CaNb<sub>4</sub>O<sub>11</sub> (P6<sub>3</sub>/m)
functional: ML-r²SCAN + SOC
conduction-band spin-splitting coefficient α: 0.0000 eV Å

DyLiSe<sub>2</sub> (I-43m)
functional: ML-r²SCAN
stiffness coefficient c<sub>44</sub>: 29.3 GPa

Ca3Er4O9 (R3)
functional: ML-r²SCAN
phonon free energy at 50 K: 53.8 meV per atom

AuCuHf (I4mm)
functional: ML-r²SCAN
cohesive energy (E<sub>coh</sub>): 4.97 eV/atom

LaBa7Zn5 (Imm2)
functional: ML-r²SCAN
Pugh's ratio B/G: 1.67

CaO<sub>12</sub>Se<sub>3</sub>Zr (R3c)
functional: ML-r²SCAN
phonon free energy at 298 K: 39 meV per atom

AgLaNb<sub>2</sub>O<sub>7</sub> (P4/mmm)
functional: ML-r²SCAN
predicted minimum direct energy gap: 1.61 eV

RhSiZr (Pnma)
functional: ML-r²SCAN
resistivity–mean free path product (ρλ): 17.7 ×10⁻¹⁶ Ω m²

CoZn<sub>4</sub> (I4/m)
functional: ML-r²SCAN
interband part of Im ε(ω) at a photon energy of 0.75 eV: 28.8

CuSc<sub>4</sub>Y (P4<sub>2</sub>/m)
functional: ML-r²SCAN
transport spin polarization: 0 %

CdGd<sub>2</sub>O<sub>4</sub> (P4<sub>2</sub>/mbc)
functional: ML-r²SCAN+rVV10
cohesive energy (E<sub>coh</sub>): 6.07 eV/atom

C16H15BrN2P2 (P-1)
functional: ML-r²SCAN+rVV10 shifted to the HSE06 gap
direct optical absorption coefficient α at λ = 589 nm: 0.0 per μm